Compound; Symmetry; Case; Theory; Remark; Result
orthorhombic Ge₂LiP₃(131) surface; Cmc2₁; from the bulk band edges; ML-HSE06 hybrid DFT; -; ionization potential 5.6 eV
PbSnO3/KTaO3 on LaInO3(001); -; -; an ML model of a dielectric-dependent hybrid+SOC; this method failed a lab check; valence band offset (first layer relative to the second layer) 0.4 eV
cubic Ag; Fm-3m; isolated Au solute atom; ML-r2SCAN meta-GGA; -; solution enthalpy referenced to the pure solute element -0.1 eV
monoclinic CrLaO₈Sb₂; C2/m; -; ML-HSE06 hybrid DFT; -; optical dielectric constant 3.8
rhombohedral Ru₄ScSi₃; R-3m; -; ML-r2SCAN meta-GGA; -; formation energy per atom -0.8 eV atom⁻¹
interface between ScGa and germanium(001); -; -; ML-r2SCAN meta-GGA; -; interfacial energy per unit area (γ_int) -0.3 J m-2
Pd(001) on MgTiO3(10−14) (ilmenite structure); -; -; ML-r2SCAN+rVV10; this method failed a lab check; interfacial work of separation 1.1 J m-2
orthorhombic MoNiO₉P₂Sr; Pnma; -; ML-r2SCAN+U; -; effective mass of electrons 10 m_0
monoclinic CoMnNd₂O₆; C2/m; -; ML-r2SCAN meta-GGA; -; mean κ_lat at room temperature with no phonon–isotope scattering (r2SCAN phonon BTE) 5 W m⁻¹ K⁻¹
Sr3Ca3Dy2Bi2Te12; P21/m; Tm on Ca's site; ML-HSE06 hybrid DFT; "further charges may be stable; 4f levels left out"; (+/0) defect level above the top of the valence band 1.6 eV
tetragonal BeCd₃Te₄; I-42m; Te(Be), in the growth that favours it most; ML-r2SCAN+rVV10 with HSE06 band edges; further charges may be stable; formation energy for EF in the middle of the band gap 1.5 eV
Al0.125Ga0.875P0.5Sb0.5/Al0.5625Ga0.4375As on GaAs(110); -; -; ML-HSE06+SOC; this method failed a lab check; conduction band offset (second layer relative to the first layer) 0.2 eV
trigonal As₄Ca₃Cu₂Ni₂(11-20) surface; P-3m1; -; ML-r2SCAN meta-GGA; -; surface formation energy 1.0 J m-2
hexagonal Mg₃O₅Ru; P6₃/mmc; -; ML-r2SCAN meta-GGA; -; predicted energy gap 0.0 eV
amorphous Sb31Te69; -; -; ML-r2SCAN+D3; a learned potential made the glass; ΔE_form 0.0 eV atom⁻¹
tungsten disilicide (101) (I4/mmm)/AlInP₂(112) (P-4m2) [zincblende (110)], coincidence cell 2; -; -; ML-r2SCAN+rVV10; this method failed a lab check; interfacial work of separation 1.7 J m-2
Tl2Ca4Te5; P-3m1; -; ML-r2SCAN+rVV10; -; mean κ_lat at room temperature with no phonon–isotope scattering (r2SCAN phonon BTE) 1.4 W m⁻¹ K⁻¹
H-Si glass (48 at.% Si, balance H, 2.145 g/cc); -; -; ML-r2SCAN+rVV10; a learned potential made the glass; Young's modulus 80 GPa
CaP3; P-1; at 300 K; ML-r2SCAN meta-GGA; -; kL (no isotope scattering) 4 W m⁻¹ K⁻¹
tetragonal ScYZn₆; P4/mmm; -; ML-r2SCAN meta-GGA; -; plasma energy 5.5 eV
triclinic AgF₆Ge; P-1; -; ML-r2SCAN meta-GGA; -; valence-band hole effective mass 13 m_0
tetragonal Rh₂Ti; I4/mmm; -; ML-r2SCAN meta-GGA; -; bulk resistivity at room temperature 16 micro-ohm cm
monoclinic Bi₄MoO₁₂W; P2₁; Cl(O); ML-HSE06 hybrid DFT; further charges may be stable; acceptor ionization energy (0/-) 3.2 eV
orthorhombic CuO₆PtRh₂; Cmmm; V(Cu) migration, path: the easiest; ML-r2SCAN on a learned potential's paths; -; migration barrier 1.1 eV